ML estimates for possibly hypothetical materials (not simulated directly)

## In2GaAlS6 [C2/c]
ML-r2SCAN and HSE06 results
n: 2.3

## CsInO2 [#15]
ML-HSE06 results
n: 1.8

## La3CeMg10ScN12 [#44]
ML-r2SCAN results
n: 2.6

## Ba2MgZnP3 [#81]
ML-r2SCAN, of the electrons alone, at long wavelengths results
n: 3.1

## CaAg2SiSe3S [#1]
ML-r2SCAN and r2SCAN+rVV10 results
n: 2.6

## AmNb2Bi2BrO9 [P21]
ML-HSE06 results
n: 2.2

## CdInAsS [#160]
ML-HSE06 results
n: 2.8

## Yb2(SeO4)3 [#167]
ML-HSE06 results
n: 1.59

## SbS2F6 [#5]
ML-HSE06 results
n: 1.60

## YTaO4 [Cmc21]
ML-r2SCAN results
n: 2.1

## BaHfF6 [#225]
ML-HSE06 results
n: 1.36

## MgCo2TeO6 [#14]
ML-r2SCAN+U and HSE06 results
n: 2.0

## Cu3AlO4F [#215]
ML-HSE06 results
n: 1.9

## ClP2O6H [#15]
ML-HSE06 results
n: 1.57

## Co12H24BrNaO6 [#9]
ML-HSE06 results
n: 2.1

## Y6MnFe2S12 [#125]
ML-HSE06 results
n: 2.7

## WCrSeO6 [#5]
ML-r2SCAN and HSE06 results
n: 2.3

## MnZrO4 [#164]
ML-HSE06 results
n: 2.4

## TiAl8Ge3O20 [#12]
ML-r2SCAN results
n: 1.9

## La2MgP4 [#43]
ML-r2SCAN and r2SCAN+rVV10 results
n: 3.4

## BaLi2SnTe3S [Pmmm]
ML-HSE06 results
n: 2.5

## Mg2CaUO6 [#14]
ML-HSE06 results
n: 1.9

## MnFe3F12 [#14]
ML-r2SCAN+U+rVV10 and HSE06 results
n: 1.61

## LiFeO2 [#166]
ML-HSE06, on the structure from r2SCAN, of the electrons alone, at long wavelengths results
n: 2.1

## Y5AgTe8 [I-4]
ML-r2SCAN results
n: 3.3

## CsIF6 [#148]
ML-HSE06 results
n: 1.51

## Tb3ONPo2 [#12]
ML-r2SCAN results
n: 2.9

## TiO(SeO4) [#15]
ML-HSE06 results
n: 2.0

## Y(HSiO2)3 [#160]
ML-r2SCAN results
n: 1.64

## Ag2GaBO4 [#82]
ML-HSE06 results
n: 2.0

## Ba2CaP4 [Fdd2]
ML-HSE06 results
n: 2.8

## InH3 [R-3c]
ML-HSE06 results
n: 2.2